the In0.1875Ga0.8125As0.8125P0.1875/AlAs interface (substrate: In0.25Al0.75As(001)) was studied in ML-HSE06 + SOC (remark: this method failed a lab check), where its ΔEv (In0.1875Ga0.8125As0.8125P0.1875 relative to AlAs) equals 0.49 eV. the Ge/GaSb0.25As0.75 interface (substrate: Ge(001)) was studied in ML-HSE06 + SOC (remark: this method failed a lab check), where its ΔEv (Ge relative to GaAs0.75Sb0.25) equals 0.20 eV.